V3Mn2Fe (space group P-3m1) | ML-r²SCAN, quasi-harmonic to first order | r2SCAN-calculated average linear thermal expansivity at T = 300 K: 10.9 ppm/K
Zn2SiO5 (space group Imm2) | ML-DFT-r2SCAN | orientation-averaged linear expansion coefficient α(300 K): 0.6 ppm/K
Sc6Ir7Al16 (space group I23) | ML-DFT-r2SCAN | orientation-averaged linear expansion coefficient α(300 K): 8.5 ppm/K
Mg2ZnTe3 (space group Cmc2_1) | ML-r²SCAN+rVV10, quasi-harmonic to first order | r2SCAN-calculated average linear thermal expansivity at T = 300 K: 6.4 ppm/K